| compound | symmetry | system | functional | κL,c [W/mK] |
|---|---|---|---|---|
| Cr2Te4O11 | P21/c | at 300 K | ML-r2SCAN+U | 4 |
| Mg2SrCa3O6 | C2/m | temp. 300 K | ML-DFT-r2SCAN | 4 |
| HfO5Te | P-1 | temp. 300 K | ML-DFT-r2SCAN | 7 |
| Li3BiMn2O6 | C2/m | at 300 K | ML-DFT-r2SCAN | 1.9 |
| NbGa3N4 | Cm | at 300 K | ML-DFT-r2SCAN | 41 |
| UKCs2Si3Se7 | P2/m | temp. 300 K | ML-r2SCAN+rVV10 | 0.4 |
| MoRuYO6 | Pna21 | temp. 300 K | ML-r2SCAN+U | 7 |
| CaZnCo2Br8 | Cmmm | at 300 K | ML-r2SCAN+U | 1.3 |
| Sr2Ga2SiO7 | P21 | at 300 K | ML-DFT-r2SCAN | 2.8 |
| AlScBa2S5 | Cmc21 | temp. 300 K | ML-r2SCAN+rVV10 | 1.9 |
| AuTl3Cl4 | P21 | temp. 300 K | ML-DFT-r2SCAN | 0.4 |
| HfCu4Se4 | I-42m | temp. 300 K | ML-r2SCAN+rVV10 | 2.1 |
| Ca2AuSbSe5 | Cmc21 | at 300 K | ML-r2SCAN+rVV10 | 0.5 |
| Ta8ScLu7O32 | C2 | temp. 300 K | ML-DFT-r2SCAN | 3.5 |
| BiCu6KO6 | R-3m | temp. 300 K | ML-DFT-r2SCAN | 1.8 |
| In2Sr3As4 | C2/c | temp. 300 K | ML-r2SCAN+rVV10 | 1.2 |
| Ba3B2O5S | P-3 | temp. 300 K | ML-DFT-r2SCAN | 1.2 |
| Ba2WO5 | Cmc21 | at 300 K | ML-DFT-r2SCAN | 1.3 |
| TcZnO3 | R3c | temp. 300 K | ML-r2SCAN+U | 5 |
| Na4Bi2Se5 | Pnna | at 300 K | ML-DFT-r2SCAN | 0.6 |
| Ba3TeS2 | P-3m1 | at 300 K | ML-r2SCAN+rVV10 | 3.5 |
| Rb2BaCaSn4O9 | P1 | at 300 K | ML-DFT-r2SCAN | 1.4 |
| Cs2P2S6 | R-3 | temp. 300 K | ML-r2SCAN+rVV10 | 0.5 |
| Ga2Cr4MnS10 | P21 | temp. 300 K | ML-r2SCAN+rVV10 | 7 |
| SnFrAs | P63mc | temp. 300 K | ML-r2SCAN+rVV10 | 1.3 |
| Fe5Be5Se6S4 | P-4 | temp. 300 K | ML-DFT-r2SCAN | 14 |
| InO | P63/mmc | at 300 K | ML-DFT-r2SCAN | 19 |
| AgMg2AlS4 | R-3 | at 300 K | ML-DFT-r2SCAN | 2.1 |
| CuGa2CaSr5Ba12F44 | C2/c | temp. 300 K | ML-DFT-r2SCAN | 1.0 |
| Cr2SrBaO8 | R-3 | temp. 300 K | ML-DFT-r2SCAN | 0.9 |
| AlCuP2S6 | C2 | temp. 300 K | ML-r2SCAN+rVV10 | 1.2 |
| Zn2YAsN4 | I-4 | at 300 K | ML-DFT-r2SCAN | 11 |